Properties predicted by machine learning (not simulated directly).

We ran ML-DFT-HSE06 on C16H28Cl2N4LuO8 in P-1, No. 2 and found that its estimated band gap is 4.4 eV.